Estimated by a model fitted to DFT

formula  space group  case  theory  complex binding energy (isolated defects minus complex) for Cl(Ge) (q = +1) + F(i) (q = -1) ⇌ (Cl(Ge)-F(i)) (q = 0) [eV]
diamond-cubic Ge  Fd-3m  Cl on Ge's site next to interstitial F  ML-predicted HSE06  1.15